Estimates, from a fitted model

Each compound, then its ML-estimated χ [eV]
Co3 F7 Rb1: 2.61
Tl2Sn3S7: 3.81
Cu1 P1: 4.68
Be1 Ca2 Sb2: 2.81
Zn₁.₃Sn₀.₇N₂: 4.32
As₀.₅Sb₁.₅Se₃: 4.34
Te₀.₀₅Se₀.₉₅: 4.38
Mg₀.₂₁Sn₁.₇₉N₂ (No. 186): 4.16
Br1 Cl4 Na1 Zr1: 3.63
K1 Pr1 Sn2 Te4: 3.45
Nb1 Rb1 Se5: 3.51
Cl7 Gd4 Li1 N2: 2.62
Cl3 Cu1 Ge1 H5 N2: 3.65
O9 Sr3 Yb4: 2.35
ZnH₃C₄O₂N₃: 3.42
O4H3HgI2P2: 3.06